# Learned estimates of DFT results for real and hypothetical materials (not first-principles results)

compound & space group & case & theory & lattice thermal conductivity in 100 nm grains [W/(m K)] \\
\hline
CdTe & F$\bar{4}$3m & at 300 K & ML-r²SCAN+rVV10 & 2.46 \\
BaAlGeH & P3m1 & at 300 K & ML-r2SCAN meta-GGA & 5.5 \\
SrZn$_2$As$_2$ & Pnma & at 300 K & ML-r2SCAN meta-GGA & 1.57 \\
Ca$_5$Sn$_2$P$_6$ & Pbam & at 300 K & ML-r2SCAN meta-GGA & 1.77 \\
CsCa3V4Br3Cl12 & C2/m & at 300 K & ML-r²SCAN+U+rVV10 & 0.92 \\
LiLaHfCu$_2$W$_2$O$_{13}$ & R3m & at 300 K & ML-r2SCAN meta-GGA & 2.10 \\
ZnAl$_2$Te$_2$S$_2$ & P1 & at 300 K & ML-r²SCAN+rVV10 & 3.71 \\
C$_{10}$H$_{10}$AgClN$_4$O$_4$S & P2$_1$2$_1$2 & at 300 K & ML-r2SCAN meta-GGA & 0.82 \\
Mg$_2$CdZn$_2$Te$_5$ & C2 & at 300 K & ML-r2SCAN meta-GGA & 2.59 \\
MgB$_2$S$_4$ & P2$_1$/c & at 300 K & ML-r2SCAN meta-GGA & 2.33 \\
MgZnS2 & I41/amd & at 300 K & ML-r2SCAN meta-GGA & 2.18 \\
Sr$_2$InRuO$_6$ & P2$_1$/c & at 300 K & ML-r2SCAN meta-GGA & 2.71 \\